# Machine-learning estimates for materials that may not exist (not calculations)

Task: estimate the ML-HSE06 hybrid DFT result for tetragonal ordered Mg0.5Hg0.5S (P-4m2).
Answer: predicted E_g 2.09 eV